Machine-learning estimates, not calculations

We ran ML-predicted r2SCAN+rVV10 on the TiSe₂(0001) [P-3m1]/Ti₂N(110) [P4₂/mnm] interface and found that its work of separation is 2.84 J/m². When the Bi₂Ir₂O₇(110) [Fd-3m]/GaSb(110) [F-43m] interface is calculated with ML-predicted r2SCAN+rVV10 (remark: this method failed a lab check: work of separation), the work of separation is 1.09 J/m². When the SrMg(110) [Pm-3m]/Ag(111) [Fm-3m] interface is calculated with ML-predicted r2SCAN+rVV10, the work of separation is 1.75 J/m². When the YCu₅(11-21) [P6/mmm]/TaNi₂(112) [I4/mmm] interface is calculated with ML-predicted r2SCAN+rVV10, the work of separation is 4.05 J/m². We ran ML-predicted r2SCAN+rVV10 on the PtSi(100) [Pnma]/FePd(101) [P4/mmm] interface and found that its work of separation is 3.24 J/m². When the ZrNi₃(10-10) [P6₃/mmc]/PbSe(111) [Fm-3m] interface is calculated with ML-predicted r2SCAN+rVV10 (remark: this method failed a lab check: work of separation), the work of separation is 2.07 J/m². We ran ML-predicted r2SCAN+rVV10 on the SrCN₂(11-20) [R-3m]/BN(0001) [P6₃/mmc] interface and found that its work of separation is 0.37 J/m². We ran ML-predicted r2SCAN+rVV10 on the CaS(100) [Fm-3m]/Ag₂ZnSnS₄(001) [I-42m] interface and found that its work of separation is 0.77 J/m². When the Pd₂Si(0001)/Al(111) interface is calculated with ML-predicted r2SCAN+rVV10 (remark: this method has passed no lab check, and failed one on pairs that react), the work of separation is 2.84 J/m². We ran ML-predicted r2SCAN+rVV10 on the NbN(10-11) [P-6m2]/AgCu₂PS₄(010) [Pmn2₁] interface (remark: this method failed a lab check: work of separation) and found that its work of separation is 2.43 J/m². We ran ML-predicted r2SCAN+rVV10 on the BaO-ended BaTiO₃(001)/Ir(001) interface (remark: this method failed a lab check: a work of adhesion's change between two substrates) and found that its work of separation is 1.05 J/m². When the LaAlO₃(01-12) [R-3c]/Bi₂TeO₆(010) [Cmce] interface is calculated with ML-predicted r2SCAN+rVV10, the work of separation is 1.92 J/m².